ML estimates for real and hypothetical materials (not calculations):

When Cs3AgBi4 in Pmmn is calculated with ML-r2SCAN meta-GGA, the hole effective mass mp* is 0.70 m0.
When ZnW2O7 in P21 is calculated with ML-r2SCAN meta-GGA, the hole effective mass mp* is 3.7 m0.
We ran ML-r2SCAN meta-GGA on Ba11Ca3Bi2Mo3O20 in P3m1 and found that its hole effective mass mp* is 2.44 m0.
We ran ML-r2SCAN meta-GGA on Pb2YSbO6 in Fm-3m and found that its hole effective mass mp* is 1.39 m0.
When Cs3HfZr2N5 in I4mm is calculated with ML-r2SCAN meta-GGA, the hole effective mass mp* is 0.95 m0.
When Mo2(BSe4)3 in P-1 is calculated with ML-r2SCAN+U, the hole effective mass mp* is 3.8 m0.
We ran ML-r2SCAN+rVV10 on K3InF4 in Cmmm and found that its hole effective mass mp* is 3.5 m0.
When Na2U3O8(IO3)4 in P-1 is calculated with ML-r2SCAN meta-GGA, the hole effective mass mp* is 9.6 m0.
When SrLa2TiCu3O9 in P-1 is calculated with ML-r2SCAN+U, the hole effective mass mp* is 0.83 m0.
When LiHfIrSi in F-43m is calculated with ML-r2SCAN meta-GGA, the hole effective mass mp* is 0.70 m0.
We ran ML-r2SCAN meta-GGA on CuZn(SeO4)2 in P21/c and found that its hole effective mass mp* is 6.9 m0.
We ran ML-r2SCAN meta-GGA on Mg6Sn2Si in Immm and found that its hole effective mass mp* is 0.311 m0.
When AgVAs2Se6 in P1 is calculated with ML-r2SCAN+rVV10, the hole effective mass mp* is 1.43 m0.
We ran ML-r2SCAN meta-GGA on BiAuF6 in P-1 and found that its hole effective mass mp* is 2.16 m0.
When Cs2CdH4 in Pnma is calculated with ML-r2SCAN meta-GGA, the hole effective mass mp* is 2.23 m0.
When GeNO in C2/m is calculated with ML-r2SCAN+rVV10, the hole effective mass mp* is 1.45 m0.